* Co6Li3RbS16O2 (P21/c): ML-DFT-r2SCAN DOS effective mass m_d* of the conduction band 4.2 m_e
* MgRb2Te2 (Ibam): ML-r2SCAN+rVV10 DOS effective mass m_d* of the conduction band 0.244 m_e
* V5Al5Rb3K2Cl30 (Imma): ML-r2SCAN+U DOS effective mass m_d* of the conduction band 5.8 m_e
* GdCB2O6 (R-3): ML-DFT-r2SCAN DOS effective mass m_d* of the conduction band 25.4 m_e
* MnBa2SiO6 (C2/c): ML-r2SCAN+U DOS effective mass m_d* of the conduction band 7.3 m_e
* Si6H16I2O2Pt (C2/c): ML-r2SCAN+rVV10 DOS effective mass m_d* of the conduction band 2.7 m_e
* C4H4Hf2N2S6 (P-1): ML-r2SCAN+rVV10 DOS effective mass m_d* of the conduction band 3.9 m_e
* LaSrCsCl6 (P-31c): ML-r2SCAN+rVV10 DOS effective mass m_d* of the conduction band 41 m_e
* TiRaO3 (C2/c): ML-DFT-r2SCAN DOS effective mass m_d* of the conduction band 7.0 m_e
* Mg5BaSi5Sb2As6 (P-1): ML-r2SCAN+rVV10 DOS effective mass m_d* of the conduction band 0.56 m_e
* RbSrRhO4 (P21/m): ML-r2SCAN+U DOS effective mass m_d* of the conduction band 15.1 m_e
* FrCeS2O8 (P-3): ML-r2SCAN+U DOS effective mass m_d* of the conduction band 22.4 m_e
* Sr2Li7KO7 (C2/m): ML-DFT-r2SCAN DOS effective mass m_d* of the conduction band 3.5 m_e
* ZnSrLaSbO6 (P-1): ML-DFT-r2SCAN DOS effective mass m_d* of the conduction band 0.42 m_e
* CsTlGeSeS2 (C2/m): ML-r2SCAN+rVV10 DOS effective mass m_d* of the conduction band 1.97 m_e
* Ac2La2Be3O9 (C2/c): ML-DFT-r2SCAN DOS effective mass m_d* of the conduction band 2.00 m_e
* AlCsGeS4 (Pna21): ML-DFT-r2SCAN DOS effective mass m_d* of the conduction band 2.47 m_e
* PbTeO3 (Pnma): ML-DFT-r2SCAN DOS effective mass m_d* of the conduction band 1.42 m_e
* SiOSe (Cc): ML-DFT-r2SCAN DOS effective mass m_d* of the conduction band 0.80 m_e
* Zn2TiON2 (Cmc21): ML-DFT-r2SCAN DOS effective mass m_d* of the conduction band 1.85 m_e
* ZnBaOS (Pnma): ML-DFT-r2SCAN DOS effective mass m_d* of the conduction band 0.37 m_e
* Nb3H12Ga2P3O12 (C2/c): ML-DFT-r2SCAN DOS effective mass m_d* of the conduction band 9.6 m_e
* Gd(OH)2Br (Pmc21): ML-DFT-r2SCAN DOS effective mass m_d* of the conduction band 19.0 m_e
* BiMgKF6 (P-31c): ML-DFT-r2SCAN DOS effective mass m_d* of the conduction band 2.11 m_e